Estimated by a model fitted to DFT

A calcium atom occupying a zirconium lattice site neighboring a sodium atom occupying a hafnium lattice site in ordered Hf0.5Zr0.5O2 (Pc) (an ordered alloy) was studied in ML-estimated HSE06, where its complex binding energy (energy released on pairing) for (Ca_Zr–Na_Hf)′′′ formed from Ca_Zr′′ + Na_Hf′ equals 0.26 eV.
Within surrogate r²SCAN, W migration by the vacancy mechanism in InP (F-43m) (zinc-blende, on In's site, paired with a vacancy of In, charge 0) is found to have a migration barrier of 2.21 eV.
Within ML-predicted HSE06, a niobium atom occupying a hafnium lattice site neighboring the chromium interstitial in baddeleyite-type hafnium(IV) oxide (remark: shallow levels aren't counted) is found to have a charge-state transition level (+5/+4) referenced to the VBM of 1.01 eV.
An iron atom occupying a lanthanum lattice site neighboring the iron interstitial in hexagonal lanthanum sesquioxide was studied in ML-HSE06, where its complex binding energy (energy released on pairing) for (Fe_La–Fe_i)••• formed from Fe_La× + Fe_i••• equals 0.83 eV.
A magnesium atom occupying a zinc lattice site neighboring a titanium atom occupying a zinc lattice site in zinc-blende ZnS was studied in estimated HSE06, where its complex binding energy (energy released on pairing) for (Mg_Zn–Ti_Zn)• formed from Mg_Zn× + Ti_Zn• equals 0.08 eV.
Within estimated HSE06, a vacancy of Ti next to interstitial Be in anatase TiO2 (I41/amd) (remark: shallow levels aren't counted) is found to have a charge-state transition level (+2/−2) under the CBM of 2.06 eV.
A carbon atom occupying an yttrium lattice site neighboring the hydrogen interstitial in cubic yttrium sesquioxide (Ia-3) was studied in surrogate HSE06, where its complex binding energy (energy released on pairing) for (C_Y–H_i)′′′′ formed from C_Y′′′ + H_i′ equals 0.87 eV.
Within ML-estimated HSE06, interstitial titanium (Ti_i) diffusion in zirconium(IV) oxide (P21/c) (monoclinic, net charge 0) is found to have a migration barrier of 2.53 eV.
A carbon atom occupying an oxygen lattice site neighboring a sodium atom occupying a silicon lattice site in alpha-quartz silicon(IV) oxide (P3221) was studied in ML-predicted HSE06, where its complex binding energy (energy released on pairing) for Fermi energy at the conduction band edge equals -3.52 eV.
Within ML-HSE06, a calcium atom occupying a gallium lattice site neighboring the oxygen self-interstitial in indium gallium zinc oxide (P2/m) (an ordered alloy) is found to have a complex binding energy (energy released on pairing) for neutral defects of 1.14 eV.
Within estimated HSE06, interstitial vanadium diffusion in scandium sesquioxide (Ia-3) (bixbyite, doubly positive) is found to have a migration barrier of 2.35 eV.
Within estimated HSE06, a lithium atom occupying a gallium lattice site neighboring a titanium atom occupying a gallium lattice site in α-gallium mononitride (remark: shallow levels aren't counted) is found to have a charge-state transition level (0/−1) referenced to the VBM of 0.71 eV.
B on Mo's site next to interstitial Cl in 2H-MoS2 (P63/mmc) was studied in estimated HSE06, where its complex binding energy (energy released on pairing) for (B_Mo–Cl_i)′′ formed from B_Mo′′ + Cl_i× equals 1.95 eV.
Diffusion of the Ni_Ge-V_Ge complex in germanium (Fd-3m) (diamond-cubic, singly negative) was studied in estimated r²SCAN, where its migration barrier equals 0.81 eV.
C on Si's site next to C on Si's site in β-Si3N4 (P63/m) was studied in ML-HSE06, where its complex binding energy (energy released on pairing) for (C_Si–C_Si)•• formed from C_Si• + C_Si• equals 0.97 eV.
Within estimated HSE06, a nitrogen atom occupying an oxygen lattice site neighboring the chromium interstitial in theta-aluminum(III) oxide (C2/m) (remark: shallow levels aren't counted) is found to have a charge-state transition level (+1/0) referenced to the VBM of 3.66 eV.
An arsenic vacancy neighboring the oxygen interstitial in CuAu-I ordered In0.5Ga0.5As (an ordered alloy) was studied in ML-predicted HSE06, where its complex binding energy (energy released on pairing) for Fermi energy at the valence band edge equals 1.26 eV.
Within ML-estimated HSE06, a phosphorus atom occupying a gallium lattice site neighboring a titanium atom occupying a gallium lattice site in monoclinic gallium sesquioxide is found to have a complex binding energy (energy released on pairing) for neutral defects of 0.11 eV.
Within surrogate HSE06, Li on Al's site next to interstitial Cl in wurtzite AlN (P63mc) is found to have a complex binding energy (energy released on pairing) for (Li_Al–Cl_i)× formed from Li_Al′ + Cl_i• of 2.13 eV.
Within ML-HSE06, S on P's site next to W on Ga's site in zinc-blende GaP (F-43m) (remark: shallow levels aren't counted) is found to have a charge-state transition level (+1/0) referenced to the VBM of 1.36 eV.
Within surrogate HSE06, a calcium atom occupying a gallium lattice site neighboring an arsenic vacancy in zinc-blende gallium monoarsenide (F-43m) (remark: shallow levels aren't counted) is found to have a charge-state transition level (+2/0) referenced to the VBM of 0.23 eV.
Interstitial platinum (Pt_i) diffusion in zirconium(IV) silicate (I41/amd) (zircon-type, doubly positive) was studied in ML-HSE06, where its migration barrier equals 1.09 eV.
Within estimated HSE06, a carbon-on-silicon antisite neighboring a titanium atom occupying a carbon lattice site in 4H-carborundum (remark: shallow levels aren't counted) is found to have a charge-state transition level (+2/+1) referenced to the VBM of 0.54 eV.
Within surrogate HSE06, interstitial lanthanum (La_i) diffusion in boron nitride (P63/mmc) (hexagonal, singly positive) is found to have a migration barrier of 0.38 eV.